Surrogate-model predictions

Within surrogate HSE06, the cobalt–arsenic complex (Co_Si–As_Si) in 3C-silicon carbide (remark: shallow levels aren't counted) is found to have a transition level above valence band (+2/+1) of 0.24 eV.